* BaTcO3 (space group P-1): ML-r2SCAN+rVV10 E_f -2.37 eV per atom
* Na4ZrZn2SnO8 (space group I-4m2, #119), neutral O-site vacancy (V_O), μ_O at the O-rich limit: ML-r2SCAN defect formation energy 4.13 eV
* Ga2ReSr (space group P1, #1), (100) surface: ML-r2SCAN+rVV10 vacuum work function 3.25 eV
* Mg2TlAlO4 (space group R3, #146), temperature: 300: ML-r2SCAN isotropic average of the lattice thermal conductivity tensor at 300 K without isotopic disorder (phonon Boltzmann equation, r2SCAN meta-GGA) 2.68 W/mK
* SrIn (space group Fdd2), neutral In vacancy, In-rich: ML-r2SCAN defect formation energy 1.65 eV
* Ca2RuF8 (space group C2/m, #12): ML-r2SCAN+rVV10 estimated bandgap 0.99 eV
* Li6Pd5As (space group P2/m, #10), (10-1) surface: an ML model of the study of adsorption in HSE06+D4 (starting from r2SCAN's structures) E_ads(H) from HSE06+D4 -0.76 eV
* CsPrSe2 (space group P21, #4), (100) surface: ML-r2SCAN+rVV10 (remark: 4f levels left out) IP 3.94 eV
* Mg4Pd5In6 (space group R3m, #160): ML-r2SCAN E_f -0.53 eV per atom
* cubic ZrOS, Sc at the Zr position (Sc_Zr): ML-HSE06 (remark: further charges may be stable) (+1/0) charge transition level above the VBM 0.34 eV
* Ca3In2Si3O12 (space group Ia-3d), P on O's site, in the growth that favours it most: ML-r2SCAN with HSE06 band edges (remark: further charges may be stable) defect formation energy E^f for a mid-gap Fermi level 4.58 eV
* BaMg2P2 (space group P-3m1, #164), neutral Mg-site vacancy (V_Mg), μ_Mg at the Mg-rich limit: ML-r2SCAN+rVV10 defect formation energy 4.27 eV